## Ta3CoNiSn3Ru (space group P21), at 300 K
ML-r2SCAN results
C_V: 2.17 MJ/(m³ K)

## Tm2Na2TeS3O16 (space group P3m1), at a temperature of 300 K
ML-r2SCAN results
C_V: 2.09 MJ/(m³ K)

## CoFr2S2 (space group Ibam), at a temperature of 300 K
ML-r2SCAN+rVV10 results
C_V: 1.25 MJ/(m³ K)

## SnMnCu2Se4 (space group I-42m), at a temperature of 300 K
ML-r2SCAN+rVV10 results
C_V: 1.69 MJ/(m³ K)

## CaGeW3O8 (space group P6_3mc), at a temperature of 300 K
ML-r2SCAN+U results
C_V: 2.41 MJ/(m³ K)

## Bi2Fe2TlSb3O12 (space group C2), at a temperature of 300 K
ML-r2SCAN+U results
C_V: 2.25 MJ/(m³ K)

## V2CaO4 (space group Pbcm), at a temperature of 300 K
ML-r2SCAN+U results
C_V: 2.85 MJ/(m³ K)

## La2SiO4 (space group Cmce), at a temperature of 300 K
ML-r2SCAN results
C_V: 2.12 MJ/(m³ K)

## LiAuSe2 (space group I-42d), at 300 K
ML-r2SCAN+rVV10 results
C_V: 1.66 MJ/(m³ K)

## GaFeAg2Te2Se2 (space group C2), at a temperature of 300 K
ML-r2SCAN+rVV10 results
C_V: 1.46 MJ/(m³ K)

## BiOI (space group P3m1), at 300 K
ML-r2SCAN+rVV10 results
C_V: 1.53 MJ/(m³ K)

## Mn3CaCl8 (space group R-3m), at a temperature of 300 K
ML-r2SCAN+U+rVV10 results
C_V: 1.62 MJ/(m³ K)

## KTiS2O8 (space group P2_1), at a temperature of 300 K
ML-r2SCAN+U results
C_V: 1.91 MJ/(m³ K)

## AlMnY3Se7 (space group P6_3), at a temperature of 300 K
ML-r2SCAN+rVV10 results
C_V: 1.66 MJ/(m³ K)

## Cu3Te2O6Cl2 (space group C2/m), at a temperature of 300 K
ML-r2SCAN+rVV10 results
C_V: 2.08 MJ/(m³ K)

## WMg3S6 (space group R3), at a temperature of 300 K
ML-r2SCAN results
C_V: 1.91 MJ/(m³ K)

## Ag3TaSe3O (space group P-42m), at 300 K
ML-r2SCAN+rVV10 results
C_V: 1.48 MJ/(m³ K)

## SmZnBi2PS5 (space group R3m), at 300 K
ML-r2SCAN results
C_V: 1.52 MJ/(m³ K)

## TiTlF6 (space group P-1), at a temperature of 300 K
ML-r2SCAN results
C_V: 2.33 MJ/(m³ K)

## CaSbO3 (space group R3), at a temperature of 300 K
ML-r2SCAN results
C_V: 2.37 MJ/(m³ K)

## SiMo2O8 (space group P-1), at a temperature of 300 K
ML-r2SCAN+U+rVV10 results
C_V: 2.29 MJ/(m³ K)

## PtAlCo2O6 (space group R3), at a temperature of 300 K
ML-r2SCAN+U results
C_V: 3.06 MJ/(m³ K)

## La2C3N6 (space group R-3c), at a temperature of 300 K
ML-r2SCAN results
C_V: 1.49 MJ/(m³ K)

## SnMg4Ge (space group R-3m), at a temperature of 300 K
ML-r2SCAN results
C_V: 1.61 MJ/(m³ K)

## UCuCa2O6 (space group I4/m), at a temperature of 300 K
ML-r2SCAN results
C_V: 2.64 MJ/(m³ K)

## W2NaRbO6F2 (space group Pban), at a temperature of 300 K
ML-r2SCAN results
C_V: 2.17 MJ/(m³ K)

## ScIn3P4 (space group R3), at a temperature of 300 K
ML-r2SCAN results
C_V: 1.51 MJ/(m³ K)

## CuNOF4 (space group C2/m), at 300 K
ML-r2SCAN+rVV10 results
C_V: 2.65 MJ/(m³ K)

## HfYSbO6 (space group P-31c), at a temperature of 300 K
ML-r2SCAN results
C_V: 2.38 MJ/(m³ K)

## K9La3Y2Ta6O21 (space group P21/c), at 300 K
ML-r2SCAN results
C_V: 2.18 MJ/(m³ K)

## InAsSe3S (space group P1), at a temperature of 300 K
ML-r2SCAN+rVV10 results
C_V: 1.40 MJ/(m³ K)

## W2Ca3O7 (space group Cc), at a temperature of 300 K
ML-r2SCAN+U results
C_V: 2.56 MJ/(m³ K)